Machine-learning estimates for possibly hypothetical materials:

[ML-r²SCAN with HSE06 band edges] RhBi2/3C-SiC (001) Schottky junction (remark: this method failed a lab check): n-type barrier height = 0.74 eV
[ML-r²SCAN+rVV10] Nb(110) on CaSnO3(001) (orthorhombic perovskite structure) (remark: this method failed a lab check): ideal work of separation (W_sep) = 3.71 J/m2
[ML-RPBE] (110) LiCuMnO4 surface in Imma: oxygen adsorption energy calculated with the RPBE functional = 2.78 eV
[ML-r²SCAN+rVV10] HgCd2S3 in Fdd2: mh = 0.97 m_0
[ML-HSE06] CaPb3Te4 in R-3m, Va_Te (remark: further charges may be stable): (0/−) charge transition level above the VBM = 1.16 eV
[ML-r²SCAN+rVV10] (010) LaHfBi surface in Cmcm: surface energy γ = 0.77 J/m2
[ML-r2SCAN] Zn solute in Mo at 550 K: free energy change per solute atom on segregation from the bulk to grain boundaries = -0.56 eV
[ML-r²SCAN+rVV10 with HSE06 band edges] CaZn2As2 (10-11)/hexagonal MoTe2 (0001) interface, coincidence cell 2: ΔEv (film relative to the substrate) = 1.05 eV
[ML-HSE06 with spin–orbit coupling] junction between AlN and In0.0625Al0.625Ga0.3125N, (0001) orientation, at the in-plane lattice constant of ZnO (remark: this method failed a lab check): ΔEv (first layer relative to the second layer) = -0.13 eV
[ML-r2SCAN] Yb3Ge5 on InGaAs2(110): interface energy E_int = 0.12 J/m2
[ML-PBEsol] CaTaTiNbN4 in P-6: estimated energy gap = 0.00 eV
[ML-r²SCAN+rVV10 with HSE06 band edges] ferroelectric orthorhombic ZrO2 (110)/MoSe2 (0001) interface, coincidence cell 2: ΔEv (film relative to the substrate) = -1.61 eV
[ML-r2SCAN] LaRh2/Si (111) Schottky junction: interface energy E_int = -1.14 J/m2
[ML-r2SCAN] (110) CaLa4Y2ZnS10 surface in Cmc21: surface energy γ = 0.73 J/m2
[ML-r2SCAN] La3Pd13B2 in I-43m: Drude plasma frequency = 2.73 eV
[ML-r2SCAN] CaPd2Al in Pmmn: Drude plasma frequency = 5.15 eV
[ML-r2SCAN] amorphous Co–B alloy (61 at.% Co and 39 at.% B) (remark: a learned potential made the glass): energy of formation ΔEf = -0.04 eV/atom
[ML-r2SCAN] Sc5Ba2 in R-3m: Drude plasma frequency = 1.75 eV
[ML-r²SCAN+rVV10] Nb3Pt (111)/Fe (110) interface, coincidence cell 2 (remark: this method failed a lab check): separation work = 4.46 J/m2
[ML-r²SCAN+rVV10 with HSE06 band edges] SrNb2O6 (010)/SrCl2 (110) interface: ΔEv (film relative to the substrate) = -0.10 eV
[ML-r2SCAN] (10-14) TaMn4Cu27 surface in R-3m: surface energy γ = 1.75 J/m2
[ML-r2SCAN] amorphous SiO2–HfO2 dielectric stack incorporating a layer of Al–B–O with cation fractions of 75% Al and 25% B (remark: a learned potential made the glass; this method failed a lab check; the HfO2 is largely crystalline): shift in threshold voltage = 0.136 V
[ML-r²SCAN+rVV10] CdIn4As4S in R3m, neutral S vacancy, S-rich: E_form = 2.95 eV
[ML-r2SCAN] Li6Ca2Mg3Ga in F-43m, neutral Va_Ga, Ga-rich conditions: E_form = 1.61 eV